Surrogate-model predictions

Formula, Space group, System, Functional, Remark, Result
diamond cubic Si, Fd-3m, interstitial C next to interstitial Cl, surrogate HSE06, shallow levels aren't counted, acceptor ionization energy (0/−) 0.99 eV
LiTaO₃, #161, "Ca diffusing interstitially, rhombohedral, 2+ charge state", surrogate r2SCAN, -, migration barrier 2.21 eV
sinoite (Si₂N₂O), -, V(O)-Hᵢ complex, ML-HSE06, shallow levels aren't counted, (−/3−) thermodynamic transition level above the valence band edge 6.6 eV
Ge, Fd-3m, "Cd migration by the vacancy mechanism, diamond-cubic, on Ge's site, paired with a vacancy of Ge, charge -1", ML-estimated r2SCAN, -, migration barrier 1.1 eV
hexagonal La2O3, P-3m1, F on O's site next to interstitial Co, ML-estimated HSE06, shallow levels aren't counted, (4+/3+) thermodynamic transition level above the valence band edge 1.26 eV
InGaZnO₄, #10, "Ag(In)-Al(Ga) complex, an ordered alloy", estimated HSE06, -, Eb (positive if bound) for Ag(In)[−] + Al(Ga)[0] ⇌ (Ag(In)–Al(Ga))[−] 0.09 eV
wurtzite AlN, P63mc, Be on Al's site next to interstitial Al, surrogate HSE06, -, Eb (positive if bound) for Be(Al)[−] + Alᵢ[3+] ⇌ (Be(Al)–Alᵢ)[2+] 3.8 eV
monoclinic ZrO₂, -, Sc(Zr)-V(Zr) complex, ML-HSE06, -, Eb (positive if bound) for Sc(Zr)[−] + V(Zr)[−] ⇌ (Sc(Zr)–V(Zr))[2−] 0.04 eV
romarchite (SnO), -, complex of Cr at an interstitial site and vanadium at an interstitial site, ML-estimated HSE06, -, Eb (positive if bound) for neutral pair from neutral constituents 0.89 eV
YOF, #166, "Sn diffusing interstitially, rhombohedral, 2+ charge state", ML-predicted r2SCAN, -, migration barrier 1.91 eV
rutile SnO2, P42/mnm, Ba on Sn's site next to In on Sn's site, estimated HSE06, shallow levels aren't counted, (−/2−) thermodynamic transition level below the conduction band edge 1.26 eV
baddeleyite-type HfO₂, -, C(Hf)-Lu(Hf) complex, ML-predicted HSE06, -, Eb (positive if bound) for Fermi level in the middle of the gap 0.48 eV